- rhombohedral ZnThF6 (R-3m), V_F: ML-r2SCAN with HSE06 band edges (remark: further charges may be stable) (+1/0) CTL above the VBM 6.02 eV
- InNbO4 (P2/c), Cu on In's site, in the growth that favours it most: ML-r2SCAN with HSE06 band edges (remark: further charges may be stable) E_form (EF at midgap) 0.71 eV
- Li12La3YAt24 (C2): ML-HSE06 estimated band gap Eg 3.40 eV
- non-crystalline Al2O3-BaO-SiO2 (31.8 mol% SiO2 and 27.4 mol% Al2O3, balance BaO): ML-r²SCAN (remark: a learned potential made the glass) static dielectric constant 9.4